formula, symmetry, system, functional, remark, result
SnSe, Pnma, I_Se, ML-HSE06 hybrid DFT, further charges may be stable, (1+/0) donor level above the valence band 1.0 eV
AlₓGa₁₋ₓP (x = 0.6875)/GaAs₁₋ₓPₓ (x = 0.6875) heterostructure grown on Al₀.₉₃₇₅Ga₀.₀₆₂₅P(001), -, -, ML-HSE06+SOC, this method failed a lab check, band offset CBM(GaAs₀.₃₁₂₅P₀.₆₈₇₅) − CBM(Al₀.₆₈₇₅Ga₀.₃₁₂₅P) 0.4 eV
BiKO₂, P6₃/mmc, "Oᵢ migration, path: the easiest", ML-HSE06 on a learned potential's paths, -, diffusion barrier 0.9 eV
Y₂Si₂O₇(110) with a NiSb(0001) overlayer, -, -, ML-r²SCAN+rVV10 with HSE06 band edges, this method failed a lab check, electron barrier height 2.2 eV
Rh₂AgNi₃, I4/mmm, -, ML-r2SCAN meta-GGA, -, electron-phonon resistivity at 300 K 7 μΩ-cm
ZrCaTl₃Te₄I, C2/c, -, ML-r²SCAN+rVV10, -, modulus of elasticity in shear 14 GPa
SrCdAsF, P4/nmm, -, ML-r2SCAN meta-GGA, -, average electron effective mass 0.20 m₀
NbS/GaN(0001) metal-semiconductor junction, -, -, ML-r²SCAN with HSE06 band edges, this method failed a lab check, electron barrier height 0.1 eV
melt-quenched amorphous 83.7SiO₂–10.5La₂O₃–5.8B₂O₃ (mol%), -, -, ML-r²SCAN+rVV10, a learned potential made the glass, E-modulus 60 GPa
melt-quenched amorphous Y₀.₅₄Si₀.₄Al₀.₀₆O₀.₉₀₄N₀.₅₃₁, -, -, an ML model of a learned potential, -, ρ 4.3 g/cm³
V₂PbSrO₇, P2₁/c, -, ML-r²SCAN+rVV10, -, modulus of elasticity in shear 28 GPa
CsBi3S5, C2/m, -, ML-HSE06 hybrid DFT, -, estimated band gap E_g 1.7 eV
C₁₂H₂₁NO₃S(102̄) surface, P2₁, from the bulk band edges, ML-r²SCAN+U, -, ionization potential (IP) 5.5 eV
La₂LiHO₃, Immm, -, ML-r2SCAN meta-GGA, -, mean κ_lat at 300 K with no phonon–isotope scattering (r2SCAN phonon BTE) 5 W m-1 K-1
SnCu₃Zn₅Sr₃, Cmcm, -, ML-r2SCAN meta-GGA, -, B_0 54 GPa
GaMo₃(110) surface, Pm3̄n, -, ML-DFT (PBEsol), -, specific surface energy 3.0 J/m2
TiZr₃C₄, Cmmm, -, ML-r2SCAN meta-GGA, -, modulus of elasticity in shear 174 GPa
monolayer SnSe₂/NiSi₂(110), -, -, ML-r²SCAN+rVV10, -, unrelaxed W_sep 0.5 J/m2
IrAg3, Pmmn, (021) surface, ML-r2SCAN meta-GGA, -, specific surface energy 1.1 J/m2
Bi₂GeO₅(100) grown on Ba₂OTe(001), -, -, ML-r²SCAN+rVV10 with HSE06 band edges, -, band offset VBM(Bi₂GeO₅) − VBM(Ba₂OTe) -2.0 eV
Ti₂ZrPb₃O₉, Cm, "N_O, in the growth limit that most favours this defect", ML-r²SCAN with HSE06 band edges, further charges may be stable, formation energy for E_F in the middle of the band gap 2.6 eV
AgCdNdCl₄F₂, P1̄, -, ML-HSE06 hybrid DFT, 4f levels left out, estimated band gap E_g 4.2 eV
Mg₂SiO₄(010) with an YPt₂(100) overlayer, -, -, ML-r²SCAN+rVV10 with HSE06 band edges, this method failed a lab check, electron barrier height 2.4 eV
CuLuSeS, P3m1, -, ML-HSE06 hybrid DFT, -, estimated band gap E_g 2.3 eV
Bi₃Ni₄, P6̄m2, -, ML-r²SCAN+rVV10, -, Drude plasma frequency 4.4 eV
melt-quenched amorphous 72MgO–28HfO₂ (mol%), -, -, ML-r²SCAN with HSE06's shift, a learned potential made the glass; this method failed a lab check, estimated E_Tauc 5.2 eV
Er(BrO3)3·2H2O, P-1, -, ML-r²SCAN+rVV10, -, modulus of elasticity in shear 18 GPa
melt-quenched amorphous As₅Ge₃S₄₈Te₄₄, -, -, ML-r²SCAN+rVV10, a learned potential made the glass, formation energy E_f 0.1 eV atom⁻¹
melt-quenched amorphous La₀.₆₃Si₀.₃₁Sc₀.₀₆O₁.₂₂₄N₀.₂₈₇, -, -, ML-r2SCAN meta-GGA, a learned potential made the glass, energy of formation -3.1 eV atom⁻¹
Au₂Pb₂Ba₃O₁₀, P2₁2₁2, -, ML-r²SCAN+rVV10, -, average electron effective mass 0.6 m₀
TiMgO₃(112̄0) surface, R3c, -, ML-r2SCAN meta-GGA, -, specific surface energy 1.5 J/m2
MoMgNi₂S₆, R3, -, ML-r2SCAN meta-GGA, -, formation energy -0.7 eV atom⁻¹